Estimates, from a fitted model

ML-estimated enthalpy of formation [eV/atom]:
lutetium hexaboride: -0.41
Ba2LiMn2HoGe3: -0.57
europous bromide: -2.38
KP3O5 [P2_1/c]: -2.17
MgRh3: -0.23
Ba0.03Pb0.97O1.968 [P4_2/mnm]: -0.99
GdFeS3: -1.45
MgO2: -2.08
FeNi2F7: -2.36
RbCr4FeS8: -0.96
Nb0.85Zr0.15C0.996: -0.77
V3C2: -0.58
La2Te5O13: -1.89
Cs3SnPb3F11: -2.59
C3Au: 0.54
FeTe0.552S0.368: -0.30
SrFeSe2: -1.30
Pt2.4V0.6: -0.24
Y2FeP3O12: -2.94
TeN2 [Pbcn]: 0.69
dicesium tetramolybdate: -2.08
Y5In3: -0.54
KTb2InBr10: -1.84
ZnHgVHO5: -1.62
Nd6V3S14: -1.90
Tl(AgTe)2: -0.16
TiCl5: -1.56
MgCuSn2: -0.14
Mg2Ga2Se7: -0.89
chlorine monofluoride [Cmcm]: -0.50
La2Y2Tl2Te7: -1.39
Si3Pt5: -0.64